ML-r²SCAN with hybrid band edges gives the amorphous MgZnO$_{2}$–InP interface (remark: a learned potential made the glass; this method failed a lab check) a CBO (MgZnO$_{2}$ − InP) of 0.90 eV.
ML-DFT-r2SCAN gives orthorhombic Ca$_{12}$Si$_{3}$O$_{16}$(OH)$_{4}$ (space group P2$_{1}$2$_{1}$2) a formation enthalpy of -2.97 eV per atom.